Estimated by a model fitted to DFT

Compound, Theory, Work per unit area to separate the interface into two free surfaces [J m⁻²]
Cmcm HfSi2(010) on P4/mbm Hf3Si2(100), estimated r2SCAN+rVV10, 3.9
hexagonal SrIn2P2(0001)/rhombohedral MoS2(0001) junction, estimated r2SCAN+rVV10, 0.6
orthorhombic SrRuO3(100)/hexagonal ZrB2(0001) junction, estimated r2SCAN+rVV10, 4
rhombohedral LaAlO3(01-12)/tetragonal BiOCl(001) junction, estimated r2SCAN+rVV10, 0.4